Slide 4: the osmium arsenide OsAs at a glance
ML-estimated elastic constant C33: 300 GPa

Nominal ML-estimated lattice parameter a of Zr<sub>0.2</sub>Hf<sub>0.8</sub>ClO<sub>0.43</sub> (space group R-3m): 0.445 nm

- Cu3MoW2O10: ML-estimated band gap ~ 0.98 eV

the Ni-Fe compound Ni<sub>16</sub>Fe<sub>7</sub>; ML-estimated energy of formation; -0.07 eV/atom